HfZr2Ta10GePt12 in C2/m, (131) surface; ML-DFT (r2SCAN); E_vac − EF: 4.50 eV